Formula	Space group	Method	Formation energy [eV/atom]
Hf$_{18}$Ag$_2$IrO$_7$	C2/m, #12	ML-r2SCAN	-1.50
MgZn$_8$Ag$_5$Ir$_2$	C2/c, #15	ML-r2SCAN	-0.13
Li$_6$Mg$_{18}$Zr$_3$Cu$_4$W$_4$	I$\bar{4}$3m, #217	ML-r2SCAN	0.07
Hf$_{10}$Pd$_7$	P$\bar{3}$1m, #162	ML-r2SCAN	-0.52
Cu$_6$In	R$\bar{3}$m, #166	ML-r2SCAN	0.04
Ca$_6$Ag$_{11}$WAu$_2$	P2$_1$/m, #11	ML-r2SCAN	-0.23
CsZr$_3$Te$_2$	Cmcm, #63	ML-r2SCAN	-0.80
Zr5TcZn4	No. 66	ML-r2SCAN	-0.33
Sr$_2$GaAl$_7$	P$\bar{4}$m2, #115	ML-r2SCAN	-0.28
SrCaNi$_3$	P3m1, #156	ML-r2SCAN+rVV10	-0.04
Ag$_2$CuSbSe$_4$	I$\bar{4}$, #82	ML-r2SCAN+rVV10	-0.15
Ca$_7$Mg$_7$Ni$_7$Ge$_3$Ir$_4$	P$\bar{6}$2m, #189	ML-r2SCAN	-0.37